Predictions of a model fitted to DFT for materials that may not exist (not first-principles results):

| formula | functional | remark | Φ_Bn [eV] |
|---|---|---|---|
| yttrium hexaboride (110)/Sr2SnS4 (010) interface | ML-r²SCAN+rVV10 with HSE06 band edges | this method failed a lab check | 0.97 |
| CuMnAs (001)/CZrO4 (101) [P-1] [baddeleyite (-101)] interface | ML-r²SCAN+rVV10 with HSE06 band edges | this method failed a lab check | 1.31 |
| iridium (110)/zinc oxide (0001)A interface | ML-r²SCAN+rVV10 with HSE06 band edges | this method failed a lab check | 0.62 |
| P-3m1 PtSe2(0001) on R-3m Ge4As2Te7(0001) | ML-r²SCAN+rVV10 with HSE06 band edges | this method failed a lab check | 0.29 |
| chromium monoboride (010)/praseodymium oxytelluride (103) interface | ML-r²SCAN+rVV10 with HSE06 band edges | this method failed a lab check; 4f levels left out | 0.81 |
| ThNi2 (10-11)/cadmium telluride (111)B interface, fit 2 | ML-r²SCAN+rVV10 with HSE06 band edges | this method failed a lab check | 0.29 |
| Mn2Au (001)/Si2CN4 (100) interface | ML-r²SCAN+rVV10 with HSE06 band edges | this method failed a lab check | 3.05 |
| Fm-3m Ag(111) on P-3m1 BaZn2Sb2(0001) | ML-r²SCAN+rVV10 with HSE06 band edges | this method failed a lab check | 0.13 |